Rough figures, taken from calculations and perturbed at random.

The approximate HSE06 binding energy (positive if they attract) (between neutral defects) for a hydrogen interstitial paired with a hydrogen interstitial (Hᵢ–Hᵢ) in rhombohedral perovskite lanthanum aluminate is about 3.92 eV.
For osmium in tantalum at 700 K, the approximate r2SCAN free energy of segregation to grain boundaries is about -0.1 eV.
For the BaSnF₆(011̄2) (R3̄)/ZnO₂H₂(001) (P2₁2₁2₁) heterojunction, the approximate r2SCAN+rVV10 with HSE06 band edges valence offset (film less substrate) is about -2.81 eV.
Entry for Ga_Si at the a-Ti₀.₃₃Si₀.₆₇/Si contact (sample 2, plane 2, site 4, neighbours: 1 Ti, 4 Si): approximate HSE06 with spin–orbit coupling shift of the electron barrier = about 0.3 eV.
Evaluating the transition level above valence band (+2/+1) for Hf on Al's site next to a vacancy of Al in rhombohedral LaAlO3 (R-3c) (remark: the host may rearrange around Hf_Al–v_Al(+2); the host may rearrange around Hf_Al–v_Al(+1)) with approximate PBE0 gives 1.4 eV.
